BaMg₂Sb₂ [P3̄m1, #164], Te dopant on a Sb site | ML-r²SCAN+rVV10 with HSE06 band edges (remark: further charges may be stable) | trap level Et − Ev (+/0): 1.34 eV
CuAu (101)/LaInO₃ (100) stack | ML-r²SCAN+rVV10 (remark: this method failed a lab check) | separation work: 1.22 J/m^2